# Machine-learning estimates for real and hypothetical materials

Q: What does ML-DFT-r2SCAN give for Cr2Co4Si2NiIr5(100) surface [Cmcm]?
A: The E_ads of CO (r2SCAN) is -2.16 eV.

Q: What does ML-r2SCAN on a learned potential's paths give for Ba vacancy migration in Ba4Nb2O9 [P63/m] (ion charge: 2, path: the easiest)?
A: The migration barrier is 1.02 eV.

Task: estimate the ML-DFT-r2SCAN result for Co3Pt deposited on a-HfSiO4, with 2 O/nm² at the interface (remark: a learned potential made the glass).
Answer: work of separation W_sep without relaxation 1.26 J/m²

Task: estimate the ML-r2SCAN with HSE06 band edges result for an O vacancy (V_O) in Bi2In2As2O9 [Pbam] (remark: further charges may be stable).
Answer: (-/0) charge transition level above the VBM 3.06 eV

Task: estimate the ML-DFT-r2SCAN result for La3GdO4F4 [R-3m].
Answer: effective mass of holes 3.3 m_0

Q: What does ML-r2SCAN, quasi-harmonic to first order give for Ni3ZnAlGe5 [Immm]?
A: The r²SCAN orientation-averaged coefficient of linear thermal expansion at 300 K is 15.3 10⁻⁶/K.

Task: estimate the ML model of a learned potential result for amorphous 22.7Al2O3·45.4SrO·31.9SiO2.
Answer: mass per unit volume 3.39 g/cm3

Q: What does ML-r2SCAN+D3 give for a-Si20Se80 (at.%) (remark: a learned potential made the glass)?
A: The ΔEf is -0.20 eV/atom.

Q: What does ML-r2SCAN+rVV10 with HSE06 band edges give for TiC(100) [Fm-3m] on top of LaAlO3(110) [Pm-3m], fit 2 (remark: this method failed a lab check)?
A: The n-type barrier height is 1.27 eV.

Q: What does ML-DFT-HSE06 give for a Ba vacancy (V_Ba) in Ba4HfIr2O12 [R-3m] (remark: further charges may be stable)?
A: The (0/+) charge transition level above the VBM is 0.41 eV.

Task: estimate the ML-r2SCAN+U and HSE06 result for Ca3Fe3TaGe2O14 [P321].
Answer: electronic part of the relative permittivity (εel) 3.64

Task: estimate the ML model of the study of a defect (r2SCAN+rVV10, against HSE06's band edges) result for Li at an interstitial site (Li_i) in HgCd3S4 [P-43m] (remark: further charges may be stable).
Answer: defect formation energy at mid-gap under the most favorable growth conditions 0.06 eV

Task: estimate the ML-DFT-r2SCAN result for largely disordered BaW deposited on a-ZrO2 (remark: a learned potential made the glass; this method failed a lab check).
Answer: effective metal work function 3.47 eV

Task: estimate the ML-DFT-r2SCAN result for La4O5Se [P-3m1].
Answer: clamped-ion permittivity ε∞ computed with the r2SCAN functional 4.91

Q: What does ML-r2SCAN+rVV10 give for Hg2NI(010) surface [Pbca]?
A: The surface energy per unit area is 0.31 J/m².

Task: estimate the ML-DFT-r2SCAN result for amorphous Ge41Si34Ba25 oxide (remark: a learned potential made the glass).
Answer: low-frequency dielectric constant 8.2

Task: estimate the ML-r2SCAN+rVV10 result for Tl3In3SnBr8 [R-3m].
Answer: effective mass of holes 0.61 m_0

Task: estimate the ML-r2SCAN+rVV10 result for monolayer α-In2Se3 (octahedral In down) on a W(110) electrode.
Answer: ideal work of separation (unrelaxed) 5.17 J/m²

Task: estimate the ML-r2SCAN+rVV10 result for amorphous Ni85Sr10Ba5 oxynitride with 15% N (remark: a learned potential made the glass).
Answer: density (d) 5.58 g/cm3

Q: What does ML-DFT-r2SCAN give for Mn21Zn8Sb3Rh32 [Pnnm]?
A: The heat of formation is -0.48 eV/atom.

Q: What does ML-DFT-r2SCAN give for the InGaP2(001)/WC interface?
A: The interfacial energy is 2.15 J/m².

Task: estimate the ML-DFT-r2SCAN result for ZrPtZn11 [C2/m].
Answer: K0 118 GPa

Task: estimate the ML-r2SCAN+rVV10 result for Ag(100) [Fm-3m] on NiB(110) [Cmcm], fit 3 (remark: this method failed a lab check).
Answer: work of separation 2.46 J/m²

Task: estimate the ML-DFT-r2SCAN result for KNaSeO4 [I-4].
Answer: effective mass of holes 14.9 m_0